Machine-learning estimates, not calculations

1. film of hexagonal Ru (101̄1) on tetragonal YPO₄ (110): ML-estimated r2SCAN+rVV10 (remark: this method failed a lab check: work of separation) work of separation 1 J/m²